# ML estimates for known or invented materials (not first-principles results)

Compound, Space group, Functional, Electron-phonon resistivity at 300 K [μΩ·cm]
ZrMnRh2, Fm-3m, ML-GGA-PBEsol, 12.5